Estimates for ideal, clean interfaces

When Pm-3m NbO (100) on top of I4/mcm CuAl2 (211) is calculated with surrogate r2SCAN+rVV10, the work per unit area to separate the interface into two free surfaces is 3.17 J m-2.

We ran surrogate r2SCAN+rVV10 on Pnma NiSi (001) on top of P6_3/m Nb3S4 (10-10) and found that its work per unit area to separate the interface into two free surfaces is 1.88 J m-2.